| Formula | Symmetry | Functional | Result |
|---|---|---|---|
| orthorhombic BiNbSc$_{7}$Y$_{8}$O$_{26}$ | Imm2, #44 | ML-r2SCAN meta-GGA | m$_{h}$ 12.0 mₑ |
| monoclinic CuTeSeI | P2$_{1}$/c, #14 | ML-r2SCAN+rVV10 | m$_{h}$ 1.99 mₑ |
| hexagonal Sr$_{3}$Cl$_{2}$F$_{4}$ | P6$_{5}$22, #179 | ML-r2SCAN+rVV10 | m$_{h}$ 4.8 mₑ |
| tetragonal LiWO$_{5}$PCl | P4/nmm, #129 | ML-r2SCAN+U | m$_{h}$ 8.0 mₑ |
| rhombohedral SrSiB$_{2}$O$_{6}$ | R$\bar{3}$, #148 | ML-r2SCAN meta-GGA | m$_{h}$ 3.5 mₑ |
| monoclinic HoTb$_{7}$Te$_{16}$O$_{44}$ | C2/c, #15 | ML-r2SCAN meta-GGA | m$_{h}$ 3.7 mₑ |
| trigonal AgKSO$_{4}$ | P31c, #159 | ML-r2SCAN meta-GGA | m$_{h}$ 3.5 mₑ |
| monoclinic Ca$_{3}$Se$_{2}$O$_{6}$Br$_{2}$ | C2/m, #12 | ML-r2SCAN meta-GGA | m$_{h}$ 2.87 mₑ |
| tetragonal Cu$_{4}$VSi$_{4}$O$_{13}$ | I4$_{1}$/amd, #141 | ML-r2SCAN+U | m$_{h}$ 15.7 mₑ |
| rhombohedral SnRb$_{4}$F$_{6}$ | R$\bar{3}$c, #167 | ML-r2SCAN meta-GGA | m$_{h}$ 8.9 mₑ |
| monoclinic In$_{8}$P$_{2}$H$_{8}$I$_{5}$Br$_{5}$ | P2, #3 | ML-r2SCAN+rVV10 | m$_{h}$ 1.34 mₑ |
| monoclinic CoZrPr$_{2}$Na$_{4}$O$_{8}$ | P2/m, #10 | ML-r2SCAN meta-GGA | m$_{h}$ 10.1 mₑ |
| Ge2Ta2O8(SeO4) | Cc | ML-r2SCAN meta-GGA | m$_{h}$ 6.2 mₑ |
| monoclinic La$_{4}$N$_{2}$Se$_{3}$ | C2/m, #12 | ML-r2SCAN+rVV10 | m$_{h}$ 1.37 mₑ |
| cubic Na$_{2}$GeBr$_{4}$ | I23, #197 | ML-r2SCAN+rVV10 | m$_{h}$ 1.79 mₑ |
| F7MoRb3 | P4/mbm | ML-r2SCAN+U | m$_{h}$ 23.7 mₑ |
| RbCeS2F | P21/m | ML-r2SCAN+rVV10 | m$_{h}$ 4.4 mₑ |
| Na4Mg5USi2O14 | R3 | an ML model of a calculation of effective masses (r2SCAN on HSE06's structure, without spin-orbit coupling) | average effective mass of holes 10.0 mₑ |
| triclinic C$_{10}$H$_{7}$F$_{2}$FeO$_{2}$ | P$\bar{1}$, #2 | ML-r2SCAN+rVV10 | m$_{h}$ 26.4 mₑ |
| orthorhombic PSbO$_{3}$ | Pnnm, #58 | ML-r2SCAN+rVV10 | m$_{h}$ 1.28 mₑ |
| Sr2Mg2TeSeF2 | P4mm | ML-r2SCAN meta-GGA | m$_{h}$ 0.97 mₑ |
| Be4PoTe3 | R32 | ML-r2SCAN+rVV10 | m$_{h}$ 0.42 mₑ |
| monoclinic Cr$_{4}$Gd$_{4}$SiO$_{20}$ | C2/m, #12 | ML-r2SCAN meta-GGA | m$_{h}$ 8.3 mₑ |
| cubic RbCs$_{2}$PCl$_{6}$ | Fm$\bar{3}$m, #225 | ML-r2SCAN+rVV10 | m$_{h}$ 2.72 mₑ |
| NaCo(SeO4)F·2H2O | P21/m | ML-r2SCAN+U | m$_{h}$ 17.0 mₑ |
| trigonal Sc$_{2}$AuAgO$_{4}$ | P$\bar{3}$m1, #164 | ML-r2SCAN meta-GGA | m$_{h}$ 1.24 mₑ |
| rhombohedral SnGaCl$_{3}$ | R$\bar{3}$, #148 | ML-r2SCAN+rVV10 | m$_{h}$ 2.30 mₑ |
| orthorhombic Fe$_{3}$Cr$_{4}$MgGe$_{3}$O$_{16}$ | C222$_{1}$, #20 | ML-r2SCAN+U | m$_{h}$ 23.8 mₑ |
| cubic Bi$_{4}$Au$_{3}$Dy$_{3}$ | I$\bar{4}$3d, #220 | ML-r2SCAN meta-GGA | m$_{h}$ 1.00 mₑ |
| triclinic (C$_{10}$H$_{6}$)(C$_{8}$H$_{4}$Sc$_{2}$) | P$\bar{1}$, #2 | ML-r2SCAN+rVV10 | m$_{h}$ 3.6 mₑ |
| orthorhombic In$_{2}$Ba$_{6}$Sb$_{3}$P$_{3}$ | Fmmm, #69 | ML-r2SCAN+rVV10 | m$_{h}$ 0.55 mₑ |
| SrAu2Br8 | I422 | ML-r2SCAN+rVV10 | m$_{h}$ 2.39 mₑ |